# Values estimated by a neural network for real and hypothetical materials

formula  method  remark  result
interface of ZnS0.9375Te0.0625 with Al0.8125Ga0.1875P, coherently strained to (001)-oriented GaAs  ML-HSE06+SOC  this method failed a lab check  hole barrier from the first layer into the second -0.30 eV
ML lead iodide/rhodium(111) interface  ML-r2SCAN+rVV10  -  unrelaxed work of separation 0.70 J/m²